Estimates from a network trained on simulations for real and hypothetical materials.

## ZrSi(010) on top of NaCl(100)
ML-r2SCAN+rVV10 results
remark: this method failed a lab check
ideal work of separation: 0.38 J/m²

## a-Bi0.52Ti0.48O1.74
ML-r2SCAN+rVV10 results
remark: a learned potential made the glass
mass density: 6.84 g/cm³